ML estimates for real and hypothetical materials (not calculations).

[ML-PBEsol+U] cubic Ru4Ga10V2O15 (Fm-3m): electronic permittivity = 8.8
[ML-r2SCAN meta-GGA] monoclinic Cu3AgGe4O12 (Pm): shear modulus = 56 GPa
[ML-HSE06 with spin–orbit coupling] GaAsSb (87.5% Sb)/Al0.5Ga0.5As0.5625Sb0.4375 grown on In0.1875Al0.8125As(110) (remark: this method failed a lab check): electron barrier from the first layer into the second = 0.23 eV
[ML-r²SCAN+rVV10 with HSE06 band edges] monoclinic InCa4LiAs4 (P21), C_As defect (remark: further charges may be stable): transition level above valence band (0/-1) = 0.18 eV
[ML-r²SCAN+U] monoclinic TiY2O5 (Cm) (remark: without LO-TO splitting): highest zone-center phonon frequency = 766 cm⁻¹
[ML-r²SCAN+rVV10] amorphous Ta70V30 oxide (remark: a learned potential made the glass): density = 6.55 g/cm³
[ML-HSE06 hybrid DFT] hexagonal Bi2MnY6 (P-62m): predicted band gap = 0.00 eV
[ML-r²SCAN+rVV10] P4/nmm BaHBr(101) on P63/mmc Hf(10-10) (remark: this method failed a lab check): work of separation = 1.37 J/m²
[ML-r²SCANh] orthorhombic V2ZrSb14O34 (Immm): predicted band gap = 1.95 eV
[ML-r2SCAN meta-GGA] monoclinic PdAg6Ga3Zn9Sr3 (Pm): formation energy = -0.24 eV per atom
[ML-r²SCAN+rVV10] Al (001)–Mo-terminated A15-type Mo3Si (001) interface (remark: this method failed a lab check): work of separation = 3.40 J/m²
[ML-r²SCAN+rVV10 with HSE06 band edges] trigonal SnS2 (0001)/monoclinic Ga2Se3 (010) interface: valence offset (film less substrate) = -1.54 eV
[ML-r2SCAN meta-GGA] orthorhombic Nb2Gd2Eu2CaBa5O17 (Pnma), (1 0 0) surface: surface energy = 1.03 J/m²
[ML-r2SCAN meta-GGA] a-Te-As-Hf (9 at.% As and 4 at.% Hf, balance Te) (remark: a learned potential made the glass): static dielectric constant = 35.1
[ML-r2SCAN meta-GGA] monoclinic SnTiSi (P21), (0 0 1) surface: work function = 4.12 eV
[ML-HSE06 hybrid DFT] triclinic FeSe6F2 (P-1), (0 1 2) surface, from the bulk band edges: ionization potential = 5.68 eV
[ML-r2SCAN meta-GGA] RuO2 on top of GaP (100): interface energy = -1.64 J/m²
[ML-r2SCAN meta-GGA] Cs2ZrGe3O9 (P63/m): hole mass = 4.8 m_e
[ML-r2SCAN meta-GGA] amorphous SiO2/HfO2 with an oxide layer of 75% U and 25% Ca (remark: a learned potential made the glass; this method failed a lab check; the HfO2 is largely crystalline): threshold shift = -0.289 V
[ML-r2SCAN meta-GGA] amorphous tungsten tellurium oxide (Te/(W+Te) = 0.5) (remark: a learned potential made the glass): static dielectric constant = 20.7
[ML-HSE06, on the structure from r²SCAN+U] TaInNi2RhS2O14 (P21/c): electronic permittivity in HSE06 = 3.95
[ML-PBEsol with spin–orbit coupling] Ti4C3N (Pm-3m): resistivity at 300 K = 13.8 μΩ cm
[ML-r²SCAN+rVV10] Tl3SnSeF15 (Pna21): mean electron effective mass = 2.8 electron masses
[ML-r2SCAN meta-GGA] tetragonal CrGd3Tb4Ba2N10 (I4/mmm) (remark: 4f levels left out): predicted band gap = 0.00 eV